{"formula": "HgCdTe2", "sg": "Pmn21", "case": "interstitial H", "xc": "ML-r2SCAN+rVV10 with HSE06 band edges", "remark": "further charges may be stable", "donor ionization energy (+1/0) [eV]": 0.00}
{"formula": "Sr4MgGe2Se10", "sg": "Cm", "case": "interstitial Se", "xc": "ML-r2SCAN with HSE06 band edges", "remark": "further charges may be stable", "donor ionization energy (+1/0) [eV]": 1.57}
{"formula": "VRuAs", "sg": "F-43m", "case": "Cr on As's site", "xc": "ML-r2SCAN with HSE06 band edges", "remark": "further charges may be stable", "donor ionization energy (+1/0) [eV]": 0.84}
{"formula": "AsMg2P3Si2", "sg": "C2", "case": "aluminum-on-magnesium substitution", "xc": "ML-r2SCAN with HSE06 band edges", "remark": "further charges may be stable", "donor ionization energy (+1/0) [eV]": 0.04}